Surrogate-model predictions

compound	functional	remark	work of separation [J/m²]
P$\bar{6}$m2 tungsten mononitride (10$\bar{1}$2) on a P6$_{3}$/mmc dihafnium sulfide (0001) substrate	ML-estimated r2SCAN+rVV10	-	4.6
P63/mmc BN(0001) on Fm-3m LiI(111)	ML-estimated r2SCAN+rVV10	-	0.3
F$\bar{4}$3m aluminum antimonide (111)A on a R$\bar{3}$m Ca$_{2}$PI(0001) substrate	ML-estimated r2SCAN+rVV10	-	0.5
Pm$\bar{3}$m HfRu(100) on a R$\bar{3}$m SrSn$_{2}$As$_{2}$(0001) substrate	ML-estimated r2SCAN+rVV10	-	2.4
Pnma Ni2Ge(100) on P63/mmc MnAs(10-10)	ML-estimated r2SCAN+rVV10	-	1.9
Pnma lead bromide (100) on a Fm$\bar{3}$m lead telluride (110) substrate	ML-estimated r2SCAN+rVV10	-	0.3
Pm$\bar{3}$m LaZn(100) on a P$\bar{3}$m1 discandium carbide (0001) substrate	ML-estimated r2SCAN+rVV10	-	2.4
Pnma ZrPtGe(001) on a P4$_{2}$/mnm zinc fluoride (110) substrate	ML-estimated r2SCAN+rVV10	this method failed a lab check: work of separation	1.4